Estimates, from a fitted model

For each compound: ML-estimated hardness [GPa]; ML-estimated volume per atom [Å³]; ML-estimated heat of formation [eV/at.]; ML-estimated θ_D [K]; ML-estimated thermal conductivity [W/(m K)]
Lu0.95La0.05AgGe = 4.11 19.84 -0.63 297 1.87
CeCu2.2N1.5Ge0.5 = 6.8 13.93 -0.65 346 2.17
Sn4Co2O = 5.0 17.89 -0.44 284 11.3
Nb0.15Fe3P1.85O8 = 6.1 11.60 -2.1 488 3.02
CuC2 = 9.3 11.90 0.50 423 13.6
La7As2Pd3Ru = 3.36 26.4 -0.9 180 0.85
Ni4P (Pm-3m) = 5.6 10.88 -0.35 368 17.5
Tl2CdGe0.08Sn0.92Se4 = 1.09 27.8 -0.48 144 0.441
Ta5Si4 = 15.9 15.34 -0.58 427 15.3
CdNiCoSb = 4.44 16.01 -0.12 249 18.0
Rh3TiC = 5.5 12.54 -0.51 395 4.90
MgGa2C2 = 7.9 12.12 0.02 538 10.4
Ti0.6Nb0.4C = 31.6 10.66 -0.9 838 37.6
Cd6ZrSi4O16 = 6.7 12.29 -2.4 421 2.02
VGe = 7.2 14.52 -0.34 480 7.2
Hf0.27Nb0.73B2 = 23.6 9.14 -0.8 790 80